Values estimated by a neural network for materials that may not exist (not first-principles results)

orthorhombic NiIr₂As₂ (Ibam, no. 72) was studied in ML-r2SCAN, where its bulk modulus equals 201 GPa.
orthorhombic Ti₂₀Ga₄Co₂BiSb₁₃ (Cmme, no. 67) was studied in ML-r2SCAN, where its plasma frequency equals 1.75 eV.
amorphous tellurium magnesium oxide (Mg/(Te+Mg) = 0.14) was studied in ML-r2SCAN+rVV10 (remark: a learned potential made the glass), where its Young's modulus equals 47.0 GPa.
tetragonal Ga₃Si₂BSb₂As₂ (I4̄2d, no. 122) was studied in ML-r2SCAN+rVV10, where its mean lattice thermal conductivity with one isotope of each element at 300 K by the Boltzmann equation in r2SCAN equals 33 W/(m K).